{"compound": "CaF2-type NiSi2(110) deposited on rhombohedral Ca2PI(0001)", "method": "ML-r2SCAN+rVV10", "remark": "this method failed a lab check", "work of interfacial separation [J m⁻²]": 0.21}
{"compound": "cubic TiN(100) deposited on ferroelectric orthorhombic HfO2(110)", "method": "ML-r2SCAN+rVV10", "remark": "this method failed a lab check", "work of interfacial separation [J m⁻²]": 1.61}
{"compound": "cubic CoSi2(110) deposited on orthorhombic TiP2S6(100)", "method": "ML-r2SCAN+rVV10", "remark": "this method failed a lab check", "work of interfacial separation [J m⁻²]": 0.83}
{"compound": "tetragonal MnGa(101) deposited on tetragonal MgF2(100)", "method": "ML-r2SCAN+rVV10", "remark": "this method failed a lab check", "work of interfacial separation [J m⁻²]": 0.40}
{"compound": "rhombohedral Sr2NI(0001) deposited on SiO2(101) (I-42d)", "method": "ML-r2SCAN+rVV10", "remark": "this method failed a lab check", "work of interfacial separation [J m⁻²]": 1.13}
{"compound": "hexagonal Al5C3N(0001) deposited on orthorhombic TiGe2(010)", "method": "ML-r2SCAN+rVV10", "remark": "this method failed a lab check", "work of interfacial separation [J m⁻²]": 0.87}
{"compound": "monoclinic ScAl3N4(010) [wurtzite (11-20)] deposited on cubic GaAs(100), fit 2", "method": "ML-r2SCAN+rVV10", "remark": "this method failed a lab check", "work of interfacial separation [J m⁻²]": 1.45}
{"compound": "P-3m1 BaMg2Bi2(0001) on Immm LiC(011)", "method": "ML-r2SCAN+rVV10", "remark": "this method failed a lab check", "work of interfacial separation [J m⁻²]": 0.58}